A fitted model's guesses for materials that may not exist (not simulated directly).

compound	functional	remark	φBn [eV]
Ni3Sn4 (20-1)/SrF2 (111) contact	ML-r²SCAN+rVV10 with HSE06 band edges	this method failed a lab check	3.1
P21/m MoTe2(001) on R-3c LaAlO3(10-14)	ML-r²SCAN+rVV10 with HSE06 band edges	this method failed a lab check	2.5
TiAl3 (112)/CaNb2O6 (100) contact, coincidence cell 2	ML-r²SCAN+rVV10 with HSE06 band edges	this method failed a lab check	1.8
Na (110)/cubic BN (110) contact	ML-r²SCAN+rVV10 with HSE06 band edges	this method failed a lab check	1.7
VP (10-10)/Ca3BiN (100) contact	ML-r²SCAN+rVV10 with HSE06 band edges	this method failed a lab check	0.8
ScAl3 (100)/4H SiC (0001)A contact	ML-r²SCAN+rVV10 with HSE06 band edges	this method failed a lab check	1.7
CoSn (10-10)/Se (10-10) contact, coincidence cell 2	ML-r²SCAN+rVV10 with HSE06 band edges	this method failed a lab check	1.0
P63/mmc Ti2AlC(0001) on P4/nmm BaZrN2(001)	ML-r²SCAN+rVV10 with HSE06 band edges	this method failed a lab check	0.2
NbRh3 (100)/B (10-11) contact	ML-r²SCAN+rVV10 with HSE06 band edges	this method failed a lab check	1.5
cubic La (100)/MgCN2 (01-12) contact	ML-r²SCAN+rVV10 with HSE06 band edges	this method failed a lab check	1.2
Ti (10-10)/SiGe (110) contact	ML-r²SCAN+rVV10 with HSE06 band edges	this method failed a lab check	0.7
Pnma TiSi(110) on Fm-3m SrTe(100)	ML-r²SCAN+rVV10 with HSE06 band edges	this method failed a lab check	0.9
Ag (110)/BaSiN2 (010) contact	ML-r²SCAN+rVV10 with HSE06 band edges	this method failed a lab check	3.4
Ni3Sn4 (20-1)/NdSF (001) contact	ML-r²SCAN+rVV10 with HSE06 band edges	this method failed a lab check; 4f levels left out	-0.1
PrMg (110)/Ba4Sb2O (001) contact	ML-r²SCAN+rVV10 with HSE06 band edges	this method failed a lab check; 4f levels left out	-0.1
CuAl2 (101)/La2O2Te (102) contact	ML-r²SCAN+rVV10 with HSE06 band edges	this method failed a lab check	1.4